Estimated by a model fitted to DFT

1. tetragonal Ba2HfS4(001)/cubic K2Te(110): ML-predicted r²SCAN+rVV10 interfacial work of separation 0.33 J/m2